* La$_{2}$IrSn$_{2}$ (space group C2/m): ML-r²SCAN G-modulus 31.0 GPa
* MnNbVO$_{6}$ (space group Pca2$_{1}$): ML-HSE predicted bandgap 2.26 eV
* Ba$_{4}$NbTc$_{4}$WO$_{24}$ (space group P1): ML-GGA-PBEsol G-modulus 14.7 GPa
* La$_{4}$Ge$_{10}$B$_{6}$O$_{35}$ (space group C2/c): ML-r²SCAN bulk modulus K 125 GPa
* LuNiGe2 (space group Immm), (011) surface: ML-r²SCAN surface energy σ 1.26 J/m²
* crystalline HfGaN2 on amorphous Al2O3 with 2 O/nm² between them: ML-r²SCAN (remark: a learned potential made the glass; this method failed a lab check) Φ$_{m}$,eff 3.63 eV
* SrPdSb (space group P-6m2), (10-12)-oriented surface: ML-r²SCAN surface energy σ 0.77 J/m²
* PbSb$_{2}$O(AsO$_{3}$)$_{2}$ (space group P6$_{3}$/m), (0001)-oriented surface: ML-r²SCAN+rVV10 E$_{vac}$ − E$_{VBM}$ 5.54 eV
* cubic perovskite RbSrF$_{3}$, (100)-oriented surface, from the bulk band edges: ML-HSE E$_{vac}$ − E$_{VBM}$ 7.84 eV
* ordered Sr$_{0.4}$Ca$_{0.6}$ (space group Fdd2): ML-r²SCAN bulk modulus K 14.3 GPa
* amorphous SiO$_{2}$–HfO$_{2}$ dielectric stack incorporating a layer of B–V–O with cation fractions of 75% B and 25% V: ML-r²SCAN (remark: a learned potential made the glass; this method failed a lab check; the HfO2 is largely crystalline) ΔV$_{th}$ -0.163 V
* C$_{16}$H$_{20}$N$_{10}$O$_{8}$Zn (space group C2): ML-r²SCAN+rVV10 hole effective mass m$_{p}$* 10.4 m_e